compound  space group  case  method  lattice thermal conductivity (c) [W/(m K)]
Ba6CuRu2O12  C2/m  at 300 K  ML-r²SCAN  2.82
C5H9FN2O3  P212121  at 300 K  ML-r²SCAN  1.34